ML estimates for real and hypothetical materials (not calculations).

When Ti₅O₆ [P6₃/mcm] is calculated with ML-GGA-PBEsol, the modulus of rigidity is 132 GPa.

When Cs₂Rb₃NaNb₂O₈ [R3] is calculated with ML-r²SCAN, the modulus of rigidity is 10 GPa.

We ran ML-r2SCAN+rVV10 on KCeAuSe₃ [Fdd2] and found that its modulus of rigidity is 16 GPa.

When Y₂Au₂Mn₃ [Cmcm] is calculated with ML-r²SCAN, the modulus of rigidity is 37 GPa.

When Hf₂CoCuSn₂ [P-4m2] is calculated with ML-r²SCAN, the modulus of rigidity is 78 GPa.

We ran ML-GGA-PBEsol on Cr₆Co₄Si₃O₂ [I4/mmm] and found that its modulus of rigidity is 117 GPa.

When Ti4Os3O14 [Pnnm] is calculated with ML-r²SCAN, the modulus of rigidity is 107 GPa.

When Y₂Pd₂Ga₃ [C2/m] is calculated with ML-r²SCAN, the modulus of rigidity is 45 GPa.

When CuSb₃(AsO₄)₆ [R3] is calculated with ML-r²SCAN, the modulus of rigidity is 44 GPa.

We ran ML-r²SCAN on Sr₅Mn₃Al₉Ag₆ [I4/mmm] and found that its modulus of rigidity is 31 GPa.

We ran ML-r²SCAN on Ca₈Ga₂Ge [C2/m] and found that its modulus of rigidity is 18 GPa.

When La₃In₁₈Pd₄F₈ [P2₁2₁2] is calculated with ML-r²SCAN, the modulus of rigidity is 26 GPa.